ML-r2SCAN+rVV10 predicts that MgZnBe2Te4 in Pc has a predicted VBM–CBM gap of 2.5 eV.
ML-r2SCAN gives GaPt2Y in P6_3/mmc a predicted VBM–CBM gap of 0.0 eV.
ML-r2SCAN+U gives TiEuPrO4 in Pc (remark: 4f levels left out) a predicted VBM–CBM gap of 0.2 eV.
ML-r2SCAN gives Cd2InF7 in Pnma a predicted VBM–CBM gap of 3.9 eV.
ML-r2SCAN+rVV10 predicts that NiMnU2K2Se10 in P4mm has a predicted VBM–CBM gap of 0.0 eV.
ML-r2SCAN gives Au4Pd4Mn in I4/mmm a predicted VBM–CBM gap of 0.0 eV.
ML-r2SCAN+U+rVV10 gives CuPO3F·3H2O in P-1 a predicted VBM–CBM gap of 2.7 eV.
ML-r2SCAN predicts that Au2Pt2Ag2AlLa in R-3m has a predicted VBM–CBM gap of 0.0 eV.
ML-r2SCAN gives Ta8B in P63mc a predicted VBM–CBM gap of 0.0 eV.
ML-r2SCAN predicts that Ca8Zn3FePPt2 in C2/m has a predicted VBM–CBM gap of 0.0 eV.
ML-r2SCAN predicts that Cu9Ni3Y in P6_3/mcm has a predicted VBM–CBM gap of 0.0 eV.
ML-r2SCAN gives Pt3Ni in P6_3/mmc a predicted VBM–CBM gap of 0.0 eV.
ML-r2SCAN+D4 gives LiH2SeF in Pmma a predicted VBM–CBM gap of 3.7 eV.
ML-r2SCAN predicts that In6Ir4La in I-42m has a predicted VBM–CBM gap of 0.0 eV.
ML-r2SCAN gives ZnCu2Sc in Fm-3m a predicted VBM–CBM gap of 0.0 eV.
ML-r2SCAN gives Ta45Fe8Ge5Ru12 in P-31m a predicted VBM–CBM gap of 0.0 eV.
ML-r2SCAN gives Y5B4P4Pb2 in P-3m1 a predicted VBM–CBM gap of 0.0 eV.
ML-r2SCAN+rVV10 gives MnFr2Cl4 in P2_12_12 a predicted VBM–CBM gap of 3.9 eV.
ML-r2SCAN gives Al9Ti3Sc2MgY in P6/mmm a predicted VBM–CBM gap of 0.0 eV.
ML-r2SCAN+U gives TiAs2O7 in C2/m a predicted VBM–CBM gap of 3.2 eV.
ML-r2SCAN predicts that NiFe8Te8 in Cmm2 has a predicted VBM–CBM gap of 0.0 eV.
ML-r2SCAN predicts that Ho2Ga16Si2Ni3B6 in Pc (remark: 4f levels left out) has a predicted VBM–CBM gap of 0.0 eV.
ML-r2SCAN gives ScNaP2O7 in P2_1/c a predicted VBM–CBM gap of 5.6 eV.
ML-r2SCAN+rVV10 predicts that ScSr2NaRbF9 in Pc has a predicted VBM–CBM gap of 7.3 eV.